* monoclinic SrPr4EuN9 [C2/c, monoclinic]: ML-r2SCAN shear modulus 49 GPa
* hexagonal BaMo2Ga3In6 [P6/mmm, hexagonal]: ML-r2SCAN shear modulus 42.6 GPa